Machine-learning estimates for materials that may not exist:

NaNd₂AgS₄ (space group #12) by ML-r2SCAN+rVV10, without spin-orbit coupling, over all directions => electron effective mass 0.62 m_e
YScRu (space group #189), (303̄2) surface plane by ML-r2SCAN meta-GGA => work function 3.07 eV
Cu₂HgAlTe₄ (space group #121), V_Hg× center, μ_Hg at the Hg-rich limit by ML-r2SCAN+rVV10 => formation energy 1.18 eV
TiWN₂ (space group #194) by ML-r2SCAN meta-GGA => plasma frequency 4.84 eV
Mg₃Fe₁₁AsP₃ (space group #10) by ML-r2SCAN meta-GGA => plasma frequency 2.22 eV
amorphous Si69B12Al11Ti8 oxide by ML-r2SCAN with HSE06's shift (remark: a learned potential made the glass; this method failed a lab check) => estimated Tauc gap 4.86 eV
Fm3̄m Cs₂TeBr₆(100)/P6₃/mmc BN(0001) junction by ML-r2SCAN+rVV10 with HSE06 band edges => valence offset (film less substrate) 1.08 eV
amorphous Y57Sr27La16 oxide by ML-r2SCAN+rVV10 (remark: a learned potential made the glass) => formation energy -3.57 eV/atom